A fitted model's guesses.

the cubic BeSe(110)/monoclinic HfS3(001) interface was studied in ML-r2SCAN+rVV10 with HSE06 band edges, where its VBO (film − the substrate) equals 0.36 eV.

Within ML-HSE, the Mg3NiO4(1 0 2) surface (space group Pmmm) (from the bulk band edges) is found to have an ionization potential of 5.71 eV.

AlCSmZr (space group P3) was studied in ML-r²SCAN, where its shear modulus G equals 54 GPa.

The (301) surface of Ta4MnGe4 (space group I4/m) was studied in ML-r²SCAN, where its E_vac − EF equals 4.33 eV.